AcBr3 in Cmcm, (010) surface, from the bulk band edges
functional: ML-r²SCAN+rVV10
ionization potential: 7.3 eV

Li₂RbBP₂ in No. 12
functional: ML-r²SCAN+rVV10
hole mass: 0.9 m_e

Cd₂AsH in No. 55
functional: ML-r²SCAN+rVV10
mean lattice thermal conductivity with one isotope of each element at 300 K by the Boltzmann equation in r2SCAN: 1.2 W/(m K)

AlZn₃Ga₈Sn₂ in No. 99
functional: ML-r²SCAN
plasma frequency: 7.6 eV